Estimates for ideal, clean interfaces

With estimated r2SCAN+rVV10, we obtain for P213 PtAl(111) deposited on P4/n SrBr2(100) (remark: this method failed a lab check: work of separation) an interface separation energy of 0.83 J/m². Calculations on Pm-3m PdCu3(111) deposited on P42/mnm TaO2(100) with estimated r2SCAN+rVV10 yield an interface separation energy of 1.2 J/m². Calculations on P41212 Ti5Si4(001) deposited on Pm-3n V3Sn(100) with estimated r2SCAN+rVV10 yield an interface separation energy of 4.41 J/m². Calculations on Fm-3m Au(100) deposited on Fdd2 PtF4(100) with estimated r2SCAN+rVV10 (remark: this method failed a lab check: work of separation) yield an interface separation energy of 1.01 J/m². With estimated r2SCAN+rVV10, we obtain for TiN(001) on KTaO3(110) (cubic perovskite structure) (remark: this method failed a lab check: a work of adhesion's change between two substrates) a work of interfacial separation per unit area of 1.1 J/m². With estimated r2SCAN+rVV10, we obtain for La(111) on TaN-ended TaN(11−21) (ε-TaN structure) (remark: this method has passed no lab check, and failed one on pairs that react) a work of interfacial separation per unit area of 2.78 J/m². Calculations on Co(0001)/CdF2(110) with estimated r2SCAN+rVV10 (remark: this method failed a lab check: a work of adhesion's change between two substrates) yield a work of interfacial separation per unit area of 1.14 J/m². With estimated r2SCAN+rVV10, we obtain for P6/mmm NbAu2(10-10) on F-43m ZnSe(111)A (remark: this method failed a lab check: work of separation) an interface separation energy of 2.14 J/m².